# Predictions of a model fitted to DFT for materials that may not exist (not first-principles results)

[ML-r²SCAN+rVV10 with HSE06 band edges] Mg₃HgTe₄ (P4̄3m), Te self-interstitial, in the growth limit that most favours this defect (remark: further charges may be stable): energy of defect formation with the Fermi level at the gap centre = 1.69 eV